Neither calculated nor measured, every value below is a machine-learned model's estimate of what the named method would find. Some random noise has been added.

The entry for the Pd–Hf complex (Pd(i)–Hf(Ga)) in gallium mononitride (GaN) records the surrogate HSE06 binding energy of the complex for neutral pair from neutral constituents (> 0 is attractive) as about 0.9 eV.
Here the interfacial work of separation for a layer of nickel (001) on a substrate of rutile-structured titanium dioxide (110) with O at a coverage of 3/4 ML sandwiched between them (remark: this method failed a lab check: a work of adhesion's change between two substrates) is given by surrogate r2SCAN+rVV10 as 0.7 J m⁻².
In the case of the O_i defect at an interface site in the magnesium/silicon (111) stack (remark: an idealized interface), the dopant segregation energy from surrogate r2SCAN is about -1.1 eV.
For a silicon atom occupying an oxygen lattice site adjacent to an oxygen self-interstitial (Si_{O}–O_{i}) in α-SnO, the Eb (neutral pair from neutral constituents, > 0 is attractive) expected from surrogate HSE06 is 1.3 eV.
Question: For iridium (001)/palladium silicide (101̄1) with 1.3e15 atoms/cm² of O between film and substrate (remark: this method has passed no lab check, and failed one on pairs that react), what is the relaxed separation energy per unit area in surrogate r2SCAN+rVV10? Answer: 2.3 J m⁻².
